Properties predicted by machine learning for possibly hypothetical materials (not calculations)

Al1 As2 Na3 (space group No. 72) was studied in ML-HSE, where its estimated band gap equals 1.65 eV.